Estimated by a model fitted to DFT

{"compound": "cubic PtSn2(111) deposited on tetragonal iridium oxide (100)", "method": "surrogate r2SCAN+rVV10", "work of separation [J/m²]": 1.67}
{"compound": "orthorhombic copper germanium telluride (121) deposited on tetragonal NbRu(110)", "method": "surrogate r2SCAN+rVV10", "work of separation [J/m²]": 2.66}
{"compound": "cubic TaIr3(100) deposited on orthorhombic platinum tetrafluoride (010)", "method": "surrogate r2SCAN+rVV10", "remark": "this method failed a lab check: work of separation", "work of separation [J/m²]": 4.22}
{"compound": "P42/mnm RuO2(110) on I4/mcm Ta2Ni(101)", "method": "surrogate r2SCAN+rVV10", "work of separation [J/m²]": 4.72}
{"compound": "tetragonal Y2BiO2(103) deposited on hexagonal lithium phosphide (10-10)", "method": "surrogate r2SCAN+rVV10", "remark": "this method failed a lab check: work of separation", "work of separation [J/m²]": 0.79}
{"compound": "orthorhombic tungsten diphosphide (021) deposited on tetragonal dizirconium silicide (211)", "method": "surrogate r2SCAN+rVV10", "work of separation [J/m²]": 3.04}
{"compound": "P-6m2 LiPd(10-10) on Pnma NiSi(001)", "method": "surrogate r2SCAN+rVV10", "work of separation [J/m²]": 3.46}
{"compound": "cubic YRh2(110) deposited on trigonal Co2AlSi2(11-20)", "method": "surrogate r2SCAN+rVV10", "work of separation [J/m²]": 3.57}